# Surrogate-model predictions (not first-principles results)

ML-DFT-r2SCAN run on Ba3Si2Po6 in R-3c finished: m_h = 1.00 m_e
ML-r²SCAN+rVV10 run on Ag2ZrTe2Se in Cmc21 finished: m_h = 0.68 m_e
ML-r²SCAN+rVV10 run on C8H10N6O5 in P21 finished: m_h = 9.6 m_e
ML-DFT-r2SCAN run on HgSr3Se4 in P-43m finished: m_h = 1.88 m_e
ML-r²SCAN+rVV10, averaged at 300 K run on Hf3Mg6Si2GeP12 in I-4 finished: average effective mass of holes = 1.34 m_e
ML-HSE06 with spin-orbit coupling where it matters, averaged at 300 K, over all directions run on BaAg2GeS4 in I-42m finished: direction-averaged hole mass from HSE06 = 0.51 m_e
ML-DFT-r2SCAN run on Y7CdAu3F26 (yttrium cadmium gold fluoride) in P1 finished: m_h = 16.7 m_e
ML-r²SCAN+U run on Ba3FeRhO6 (barium iron rhodium oxide) in P1 finished: m_h = 10.4 m_e
ML-DFT-r2SCAN run on NdLuF6 (neodymium lutetium fluoride) in Im-3m finished: m_h = 3.04 m_e
ML-DFT-r2SCAN run on LaYGe2O7 in Imma finished: m_h = 1.86 m_e
ML-HSE06 with spin-orbit coupling where it matters, averaged at 300 K, over all directions run on Cs2BaSrTe3 (cesium barium strontium telluride) in P21/c finished: direction-averaged hole mass from HSE06 = 3.15 m_e
ML-r²SCAN+U run on SrBiCdFeO6 in P-1 finished: m_h = 2.03 m_e
ML-r²SCAN+rVV10 run on C13H12N6 in Pna21 finished: m_h = 8.0 m_e
ML-r²SCAN+rVV10 run on C2H7ClN4S in P21/c finished: m_h = 6.8 m_e
ML-DFT-r2SCAN run on Na6CoSe4 in P63mc finished: m_h = 6.3 m_e
ML-DFT-r2SCAN run on MgPtTeO6 in P6322 finished: m_h = 3.4 m_e
ML-DFT-r2SCAN run on Hg3Sb12As8S16 in C2/c finished: m_h = 1.51 m_e
ML-DFT-r2SCAN run on CaBi2SiO6 in Pna21 finished: m_h = 3.7 m_e
ML-DFT-r2SCAN run on Ca2[Al3O3(OH)6](OH)·3H2O in P-1 finished: m_h = 12.7 m_e
ML-DFT-r2SCAN run on Li4ZnTeO6 in C2 finished: m_h = 3.04 m_e
ML-r²SCAN+U run on YMnF7 in P21/c finished: m_h = 23.5 m_e
ML-DFT-r2SCAN run on BaLa2Se4 (barium lanthanum selenide) in Pnma finished: m_h = 1.19 m_e
ML-DFT-r2SCAN run on BeZnP2 (beryllium zinc phosphide) in Pca21 finished: m_h = 0.43 m_e
ML-r²SCAN+U run on ScSn2VO6 (scandium tin vanadium oxide) in P1 finished: m_h = 1.62 m_e